ML estimates for known or invented materials (not first-principles results).

compound, symmetry, system, theory, remark, result
tellurium in aluminum at 800 K, -, -, ML-r2SCAN, -, grain-boundary segregation free energy ΔG_seg -1.07 eV
1L ZrSe2/ZrSiTe interface, -, -, ML-r2SCAN+rVV10, -, work of adhesion W_adh for rigid separation 0.27 J m⁻²
amorphous Co55Fe27B10Nb8, -, -, ML-r2SCAN, a learned potential made the glass, ρ 8.30 g/cm3
tetragonal NiHfAsO6, "P42nm, tetragonal", -, ML-r2SCAN+U, -, formation energy per atom -2.03 eV/atom
La26.8Ta9.4O63.8 glass, -, -, ML-r2SCAN+rVV10, a learned potential made the glass, elastic modulus 84 GPa
monoclinic Cd2Si3Se7S, "Cm, monoclinic", -, ML-r2SCAN and r2SCAN+rVV10, -, static ε_r 7.6
monoclinic Cu2MoO3, "Cm, monoclinic", -, ML-r2SCAN, -, Drude plasma energy ħΩ_p 1.83 eV
trigonal RbCu4S4, "P-3m1, trigonal", "neutral copper monovacancy, Cu-rich", ML-r2SCAN, -, E_f 0.71 eV
bcc Ta, -, Rh in dilute solid solution, ML-r2SCAN, -, impurity solution energy relative to its pure element -1.49 eV
tetragonal CaPd2Si2, "I4/mmm, tetragonal", -, ML-r2SCAN, -, Drude plasma energy ħΩ_p 5.57 eV
"gallium-arsenic-tellurium glass (23 at.% Ga, 23 at.% As and 54 at.% Te)", -, -, ML-HSE06, a learned potential made the glass, estimated gap without tail states 1.49 eV
monoclinic La4O4(O2)3, "C2/m, monoclinic", -, ML-r2SCAN and r2SCAN+rVV10, -, static ε_r 16.9
antimony-selenium glass (35 at.% Sb and 65 at.% Se), -, -, an ML model of a learned potential, -, ρ 5.19 g/cm3
Hf3SnO8, P2, N on O's site, ML-HSE06, further charges may be stable, donor level (+/0) above E_v 1.34 eV
HfSi2/CdZnTe2 (110), -, -, ML-r2SCAN, -, interface energy 0.69 J m⁻²
crystalline Nb3W/a-ZrO2 gate stack, -, -, ML-r2SCAN, a learned potential made the glass, work of adhesion W_ad for rigid separation 3.38 J m⁻²
rhombohedral ordered MgBr0.5Cl1.5, "R-3m, rhombohedral", substitutional sulfur impurity at the chlorine site, ML-r2SCAN+rVV10 with HSE06 band edges, further charges may be stable, acceptor level (0/-) above E_v 2.54 eV
orthorhombic In2Ni(101) surface, "Ibam, orthorhombic", -, ML-r2SCAN, -, specific surface energy 0.83 J m⁻²
orthorhombic Bi2SnO5, "Cmcm, orthorhombic", -, ML-r2SCANh, -, high-frequency dielectric constant ε_∞ 4.81
Hf15Sn4OsO40, P-1, (101) surface, ML-r2SCAN, -, specific surface energy 1.46 J m⁻²
NbCrN on InP(001), -, -, ML-r2SCAN, -, interface energy 0.29 J m⁻²
monoclinic FrAgPtSeS2, "P21/m, monoclinic", -, ML-r2SCAN+rVV10, -, electron effective mass 0.63 mₑ
Bi15Mo, Cmmm, -, ML-r2SCAN, -, Drude plasma energy ħΩ_p 3.54 eV
orthorhombic BaZn(010) surface, "Cmcm, orthorhombic", -, ML-r2SCAN, -, specific surface energy 0.26 J m⁻²
Al22.9Si8.8Y6.5O61.8 glass, -, -, ML-r2SCAN, a learned potential made the glass, estimated E_gap (incl. tail states) 4.41 eV
"Ba0.5Ca0.5HfO3–LaScO3 heterointerface, strained to Sr0.5Pb0.5Sn0.25Ti0.75O3 (001)", -, -, an ML model of a dielectric-dependent hybrid with spin–orbit coupling, this method failed a lab check, band offset VBM(Ba0.5Ca0.5HfO3) − VBM(LaScO3) -0.56 eV
Pd6Ge3Sb, C2, (100) surface, ML-r2SCAN, -, r2SCAN-calculated hydrogen adsorption energy ΔE_H -0.06 eV
1L HfS2/Al (111) interface, -, -, ML-r2SCAN+rVV10 with HSE06 band edges, this method failed a lab check, E_c − E_F at the interface 0.28 eV
LiZn3GaS5, P4/mmm, -, ML-HSE06, -, estimated bandgap energy 2.07 eV
Nb3Fe on amorphous ZrO2, -, -, ML-r2SCAN, a learned potential made the glass; this method failed a lab check, eWF 3.90 eV
hexagonal PrAlO3(11-20) surface, "P63cm, hexagonal", -, ML-r2SCAN, 4f levels left out, ionization potential (IP) 5.55 eV
rhombohedral V2AuTi, "R-3m, rhombohedral", -, ML-r2SCAN, -, estimated bandgap energy 0.00 eV